ML-r2SCAN+rVV10 gives amorphous arsenic-antimony-tellurium (37 at.% As, 36 at.% Sb and 27 at.% Te) (remark: a learned potential made the glass) a mass density of 5.72 g cm⁻³. ML-r²SCAN gives intermetallic Sc<sub>2</sub>NiAl<sub>8</sub> (P4/mmm) a shear elastic modulus of 77 GPa. ML-r2SCAN+rVV10 with HSE06 band edges gives the BiGaO<sub>3</sub>(001)/RbPrSe<sub>2</sub>(10-14) heterointerface (remark: 4f levels left out) a valence band lineup (BiGaO<sub>3</sub> measured from RbPrSe<sub>2</sub>) of -1.43 eV. ML-r2SCAN+rVV10 gives amorphous Mg52Fe24Ba20Ge4 oxide (remark: a learned potential made the glass) a mass density of 4.24 g cm⁻³. ML-r²SCAN predicts that crystalline Cr<sub>3</sub>Pt on a-ZrO<sub>2</sub>, interfacial oxygen 4.5 nm⁻² (remark: a learned potential made the glass; this method failed a lab check) has an EWF of 4.52 eV. ML-r²SCAN predicts that amorphous iron-silicon-boron (76 at.% Fe, 10 at.% Si and 14 at.% B) (remark: a learned potential made the glass) has a mass density of 7.09 g cm⁻³. ML-PBE0 predicts that K<sub>6</sub>PbF<sub>8</sub> (potassium lead fluoride) (R-3) has a high-frequency relative permittivity of 2.06. ML-r²SCAN predicts that Sc and Ga on each other's sites in Sc3GaO4 (P-3m1) (charge: 0) has an antisite pair formation energy (nearby sites) of 3.73 eV. ML-HSE06 predicts that YAg3Cl6 (C2221) has a predicted band gap E<sub>g</sub> of 3.70 eV. ML-HSE06+SOC gives the Al<sub>0.8125</sub>Ga<sub>0.1875</sub>As<sub>0.0625</sub>Sb<sub>0.9375</sub>/In<sub>0.125</sub>Ga<sub>0.875</sub>Sb heterojunction on GaSb(001) (remark: this method failed a lab check) a conduction band lineup (In<sub>0.125</sub>Ga<sub>0.875</sub>Sb measured from Al<sub>0.8125</sub>Ga<sub>0.1875</sub>As<sub>0.0625</sub>Sb<sub>0.9375</sub>) of -0.53 eV. ML-r2SCAN+rVV10 predicts that amorphous S20Sb15Te65 (remark: a learned potential made the glass) has a Young's modulus of 19.6 GPa. ML-r²SCAN gives CrVS<sub>3</sub> (chromium vanadium sulfide) (R-3) an effective mass (holes) of 2.01 mₑ. ML-r2SCAN+rVV10 gives C<sub>9</sub>H<sub>6</sub>SO<sub>3</sub> (P2<sub>1</sub>/m) an electron effective mass m* of 4.3 mₑ. ML-r²SCAN predicts that ZrWO<sub>4</sub> (zirconium tungsten oxide) (Cmce) has a predicted band gap E<sub>g</sub> of 0.25 eV. ML-r2SCAN+rVV10 gives CaIn<sub>2</sub>AsP<sub>3</sub> (Pnma) a shear elastic modulus of 32.5 GPa. ML-r²SCAN gives Ba solute in hcp Co at 650 K a grain boundary segregation free energy of -2.05 eV.